Task: estimate the ML-r²SCAN result for BaBe2P2 [I4/mmm].
Answer: enthalpy of formation -0.84 eV per atom